Machine-learning estimates, not calculations

formula & symmetry & system & method & result \\
\hline
hafnon, HfSiO4 & - & 1NN complex of the In-on-Hf substitution with the Ge_Si substitutional defect & ML-estimated HSE06 & binding energy (positive if they attract) (Fermi level at the valence band's top) -0.01 eV \\
monoclinic ZrO2 & P21/c & single Ta atom replacing Zr and Nb on the Zr sublattice on neighbouring sites & surrogate HSE06 & binding energy associated with Nb_Zr(0) + Ta_Zr(+1) → Nb_Zr–Ta_Zr(+1) 0.06 eV \\
silicon & - & Cr on Si's site next to interstitial Cu & ML-estimated HSE06 & pair binding energy for a Fermi level at the conduction band's bottom 0.58 eV \\
orthorhombic Si2N2O & - & O vacancy immediately neighbouring one Li atom in place of a host Si atom & ML-estimated HSE06 & binding energy of the neutral pair 3.59 eV \\
bixbyite In2O3 & Ia-3 & substitutional S on the O sublattice paired with interstitial F & ML-HSE06 & binding energy with pair and constituents neutral 0.91 eV \\
wurtzite BeO & - & carbon atom occupying a beryllium site next to potassium at a beryllium site & ML-HSE06 & energy released by the reaction C_Be(-2) + K_Be(-1) → C_Be–K_Be(-3) 0.26 eV \\
α-Al2O3 & - & complex of a Li atom occupying an Al site and W replacing an Al atom & surrogate HSE06 & binding energy of the -2 complex 0.18 eV \\
monoclinic HfO2 & P21/c & substitutional Li on the Hf site next to an extra N atom between lattice sites & ML-predicted HSE06 & binding energy (positive if they attract) (Li_Hf(-3) + N_i(+2) → Li_Hf–N_i(-1)) 3.16 eV \\
2H-MoS2 & - & nearest-neighbor pair of Si substituting for Mo and substitutional F on the S sublattice & surrogate HSE06 & binding energy for F_S(0) + Si_Mo(-2) → F_S–Si_Mo(-2) 0.79 eV \\
InGaZnO4 & P2/m & single Ge atom replacing Ga and one H atom in an interstitial position on neighbouring sites, an ordered alloy & ML-predicted HSE06 & binding energy (positive if they attract) (Ge_Ga(+1) + H_i(+1) → Ge_Ga–H_i(+2)) -0.33 eV \\
Hf0.5Zr0.5O2 in hafnia's polar orthorhombic form, with Hf and Zr in alternate (001) planes & - & In_Hf-V_Zr pair & ML-predicted HSE06 & pair binding energy for a Fermi level at mid-gap -0.41 eV \\
wurtzite ZnO & P63mc & one B atom in place of a host Zn atom with one K atom in an interstitial position as its nearest neighbour & ML-HSE06 & binding energy at E_F = the valence band's top -0.23 eV \\
β-Ga2O3 & - & Mn occupying one Ga site with a single C atom replacing O as its nearest neighbour & surrogate HSE06 & binding energy of the +6 complex -0.71 eV \\
tungstenite (WS2) & P63/mmc & Ni on W's site next to interstitial H & ML-HSE06 & binding energy (positive if they attract) (Ni_W(-1) + H_i(+1) → Ni_W–H_i(0)) 1.07 eV \\
In0.5Ga0.5As, with In and Ga in alternate (001) planes (the real alloy is mostly random) & - & Mo occupying one In site with the N-on-As substitution as its nearest neighbour & ML-predicted HSE06 & pair binding energy (Mo_In(0) + N_As(0) → Mo_In–N_As(0)) 0.2 eV \\
cubic BN & - & W on B's site next to interstitial Mn & estimated HSE06 & fixed-charge binding energy (q = 0) 2.38 eV \\
cubic Sc2O3 & - & Nb_Sc substitutional defect as a nearest neighbour of Ga occupying one O site & ML-predicted HSE06 & binding energy when E_F lies at mid-gap 1.21 eV \\
4H-SiC & - & interstitial Be and substitutional As on the Si site on neighbouring sites & ML-estimated HSE06 & pair binding energy at total charge +1 0.23 eV \\
wurtzite AlN & - & nearest-neighbor pair of potassium in place of one aluminum atom and an In_Al substitution & ML-HSE06 & binding energy (positive if they attract) (In_Al(0) + K_Al(+2) → In_Al–K_Al(+2)) -0.06 eV \\
bulk 2H-WSe2 & - & Mg atom occupying a W site paired with substitutional Re on the W sublattice & estimated HSE06 & binding energy (positive if they attract) (Mg_W(0) + Re_W(+1) → Mg_W–Re_W(+1)) 0.31 eV \\
MgO & - & defect pair of a vanadium interstitial defect and a Re atom occupying a Mg lattice site & ML-HSE06 & binding energy (positive means attraction) for neutral defects 1.76 eV \\
low quartz (SiO2) & - & Cu_i interstitial beside niobium in place of one silicon atom & ML-predicted HSE06 & Fermi-level-dependent binding energy at the valence band's top -1.35 eV \\
wurtzite GaN & P63mc & substitutional lithium on the gallium sublattice next to an O_i interstitial & estimated HSE06 & reaction energy gain for Li_Ga(0) + O_i(+1) → Li_Ga–O_i(+1) 2.16 eV \\
sphalerite ZnSe & - & extra, interstitial nickel atom beside lithium at a zinc site & estimated HSE06 & binding energy, neutral complex from neutral partners 1.72 eV \\
diamond & - & O_i defect and the C_i defect on neighbouring sites & ML-predicted HSE06 & binding energy (attraction positive) for C_i(0) + O_i(0) → C_i–O_i(0) 3.45 eV \\
ZrSiO4 & I41/amd & silver atom occupying a silicon site next to a vacancy on the zirconium site & surrogate HSE06 & binding energy, neutral complex from neutral partners 2.49 eV \\
zinc-blende SiGe & F-43m & interstitial N atom and one O atom in an interstitial position side by side, an ordered alloy & ML-predicted HSE06 & binding energy with pair and constituents neutral 0.83 eV \\
rutile GeO2 & P42/mnm & B_Ge substitutional defect immediately neighbouring C occupying one O site & ML-estimated HSE06 & binding energy of the +3 complex 3.87 eV \\
cuprite Cu2O & - & Ti on Cu's site next to Ti on Cu's site & surrogate HSE06 & binding energy when E_F lies at mid-gap -0.39 eV \\
beta-Si3N4 & - & one Ca atom in place of a host Si atom as a nearest neighbour of Si at a site normally held by N & estimated HSE06 & fixed-charge binding energy for Ca_Si(-2) + Si_N(-1) → Ca_Si–Si_N(-3) -0.88 eV \\
zinc-blende CdTe & - & nearest-neighbour pair of one C atom in place of a host Cd atom and In substituting for Cd & ML-estimated HSE06 & binding energy (positive if they attract) (C_Cd(0) + In_Cd(+1) → C_Cd–In_Cd(+1)) 0.29 eV \\
bixbyite Y2O3 & - & complex of zirconium in place of one yttrium atom and a Ni_i interstitial & ML-predicted HSE06 & binding energy for Zr_Y(-1) + Ni_i(-1) → Zr_Y–Ni_i(-2) 0.44 eV \\